These calculated values have been blurred a little, so none is exact.

In the case of W alloyed with Zr (T = 650 K), the segregation free energy at grain boundaries (ΔF_seg) from approximate DFT-r2SCAN is about -0.58 eV.
Turning to Tl in Pd at 400 K, the approximate DFT-r2SCAN segregation free energy at grain boundaries (ΔF_seg) amounts to about -0.10 eV.
Within the approximate DFT-r2SCAN approximation, the segregation free energy at grain boundaries (ΔF_seg) for Co alloyed with Re (T = 450 K) takes the value about -0.4 eV.
For Ba in Pd at 850 K, approximate DFT-r2SCAN gives the segregation free energy at grain boundaries (ΔF_seg) as -1.20 eV.
The short answer is that the approximate DFT-r2SCAN segregation free energy at grain boundaries (ΔF_seg) for Ag alloyed with Br (T = 650 K) is -0.7 eV.
We report the approximate DFT-r2SCAN segregation free energy at grain boundaries (ΔF_seg) for Mo alloyed with Co (T = 700 K) as about -1.0 eV.
Method: approximate DFT-r2SCAN; property: segregation free energy at grain boundaries (ΔF_seg); structure: Cu in Pt at 500 K; value: 0.4 eV.
The entry for Au alloyed with Bi (T = 750 K) records the approximate DFT-r2SCAN segregation free energy at grain boundaries (ΔF_seg) as about -0.53 eV.
[approximate DFT-r2SCAN] The segregation free energy at grain boundaries (ΔF_seg) for F in Pd at 700 K is about -0.6 eV.
In approximate DFT-r2SCAN, the segregation free energy at grain boundaries (ΔF_seg) associated with Y in Cu at 450 K is -1.51 eV.
The approximate DFT-r2SCAN number for the segregation free energy at grain boundaries (ΔF_seg) of Ca in Mo at 550 K is about -1.4 eV.
With the approximate DFT-r2SCAN functional, the segregation free energy at grain boundaries (ΔF_seg) for Rh alloyed with Bi (T = 450 K) works out to -1.0 eV.
